Estimated by a model fitted to DFT

[estimated DFT-HSE06] alpha-Al2O3 in R-3c, interstitial Cu next to interstitial Cu: binding energy Eb (positive = bound) for EF = Ev + Eg/2 = 0.05 eV
[estimated DFT-HSE06] m-ZrO₂, complex formed by substitutional Ge on the Zr site and Li in an interstitial position (Ge_{Zr}–Liᵢ): binding energy Eb (positive = bound) for n-type limit, EF = Ec = 0.61 eV
[estimated DFT-HSE06] α-quartz SiO₂, complex formed by substitutional Br on the O site and interstitial Si (Br_{O}–Siᵢ): binding energy Eb (positive = bound) for (Br_{O}–Siᵢ)⁻² from Br_{O}⁻¹ + Siᵢ⁻¹ = 0.3 eV
[ML-predicted DFT-HSE06] alpha-SnO, complex formed by substitutional Mg on the Sn site and substitutional Sr on the Sn site (MgSn–SrSn): binding energy Eb (positive = bound) for EF = Ev + Eg/2 = 0.14 eV
[ML-predicted DFT-HSE06] monoclinic HfO₂, complex formed by Cu in an interstitial position and Li in an interstitial position (Cuᵢ–Liᵢ): binding energy Eb (positive = bound) for EF = Ev + Eg/2 = 0.01 eV
[ML-estimated DFT-HSE06] bixbyite In2O3 in Ia-3, Sc on In's site next to Zn on In's site: binding energy Eb (positive = bound) for neutral defects = 0.24 eV
[surrogate DFT-HSE06] ordered Hf₀.₅Zr₀.₅O₂ in Pc, complex formed by substitutional N on the O site and substitutional S on the O site (NO–SO), an ordered alloy: binding energy Eb (positive = bound) for (N_{O}–S_{O})⁺³ from N_{O}⁺¹ + S_{O}⁺² = 1.97 eV
[estimated DFT-HSE06] beta-SiC, complex formed by substitutional O on the C site and Fe in an interstitial position (O_{C}–Feᵢ): binding energy Eb (positive = bound) for (O_{C}–Feᵢ)⁰ from O_{C}⁰ + Feᵢ⁰ = 1.43 eV
[estimated DFT-HSE06] wurtzite AlN in P63mc, Ca on Al's site next to K on Al's site: binding energy Eb (positive = bound) for neutral defects = 0.84 eV
[ML-predicted DFT-HSE06] C in Fd-3m, P on C's site next to interstitial Cr: binding energy Eb (positive = bound) for (P_{C}–Crᵢ)⁰ from P_{C}⁺¹ + Crᵢ⁻¹ = 2.49 eV
[ML-predicted DFT-HSE06] Cu2O in Pn-3m, P on O's site next to interstitial Cr: binding energy Eb (positive = bound) for (P_{O}–Crᵢ)⁰ from P_{O}⁻¹ + Crᵢ⁺¹ = 1.03 eV
[ML-estimated DFT-HSE06] diamond cubic Si in Fd3̄m, complex formed by F in an interstitial position and vanadium in an interstitial position: binding energy Eb (positive = bound) for (Fᵢ–vanadiumᵢ)⁺¹ from Fᵢ⁺¹ + vanadiumᵢ⁰ = 1.35 eV
[ML-predicted DFT-HSE06] 2H-MoS2 in P63/mmc, Re on Mo's site next to interstitial Ni: binding energy Eb (positive = bound) for neutral defects = 0.09 eV